# Learned estimates of DFT results for real and hypothetical materials

With an ML model of a learned potential, we obtain for amorphous As78Sc22 oxide a volumetric mass density of 3.57 g/cm3.
With ML-r2SCAN, we obtain for CdGeTe₂ (110) [I4̄2d, tetragonal] an ionization energy of 5.02 eV.
Calculations on a dilute solid solution of zirconium in body-centered cubic niobium with ML-r2SCAN yield a heat of solution ΔH_sol from the pure element of 0.41 eV.
With ML-PBEsol, we obtain for BRh3 [R-3m] a predicted Eg of 0.00 eV.
With ML-r2SCAN, we obtain for In₂Al₂TaTi₃ [P3m1, trigonal] a K0 of 116 GPa.
Calculations on cubic dicalcium silicide (absolute temperature 300 K) with ML-r2SCAN yield an isotopically pure lattice thermal conductivity of 8.9 W m-1 K-1.
Calculations on cesium zinc trifluoride (CsZnF₃) [Pm3̄m, cubic] with ML-r²SCAN, quasi-harmonic to first order yield a direction-averaged linear expansion coefficient αL(300 K) computed with the r2SCAN functional of 20.9 ppm/K.
With ML-r2SCAN, we obtain for AlPtBa₂O₆ [P2₁/c, monoclinic] (remark: without LO-TO splitting) a top zone-centre optical mode of 738 cm^-1.
With ML-r2SCAN, we obtain for Pd₂Mg₃ [R3̄, rhombohedral] a plasma frequency ωp of 5.42 eV.
Calculations on In(101) on Bi2O3(−101) (bismite structure) with ML-r²SCAN+rVV10 with HSE06 band edges yield an n-type Schottky barrier of 1.21 eV.
Calculations on the (120) surface of Rh2B [Pnnm] with ML-RPBE yield a surface formation energy of 1.70 J/m2.
Calculations on TaRhSr₄O₈ [Cmmm, orthorhombic] with ML-r2SCAN yield a static εr of 18.1.
With an ML model of a learned potential, we obtain for Al-Si-O-N glass (cation ratio Al:Si = 52:48, N/(N+O) = 0.28) a volumetric mass density of 2.77 g/cm3.
With ML-r2SCAN, we obtain for the a-SiO₂/a-HfO₂ interface with La–Yb oxide interlayer (cation ratio 50:50) (remark: a learned potential made the glass; this method failed a lab check; the HfO2 is largely crystalline) a threshold voltage shift of -0.468 V.
With ML-r2SCAN, we obtain for AlCu₆Sc₂ (101̄0) [P3̄m1, trigonal] a surface formation energy of 1.56 J/m2.
With ML-r²SCAN+rVV10 with HSE06 band edges, we obtain for Os(0001)/rutile-type GeO₂(110) an n-type Schottky barrier of 1.15 eV.